Surrogate-model predictions

{"formula": "cubic LaZn(100) on a rhombohedral BaSnF₆(101̄0) substrate", "xc": "estimated r2SCAN+rVV10", "remark": "this method failed a lab check: work of separation", "work per unit area to separate the interface into two free surfaces [J m⁻²]": 2.34}
{"formula": "cubic ZrC(100) on an orthorhombic HfSi(210) substrate", "xc": "estimated r2SCAN+rVV10", "work per unit area to separate the interface into two free surfaces [J m⁻²]": 2.12}
{"formula": "P63/mmc Co(10-10) on I4/m Ti4O5(100)", "xc": "estimated r2SCAN+rVV10", "work per unit area to separate the interface into two free surfaces [J m⁻²]": 3.51}
{"formula": "hexagonal Mg(101̄0) on a perovskite NdRhO₃(100) substrate", "xc": "estimated r2SCAN+rVV10", "remark": "this method failed a lab check: work of separation", "work per unit area to separate the interface into two free surfaces [J m⁻²]": 3.21}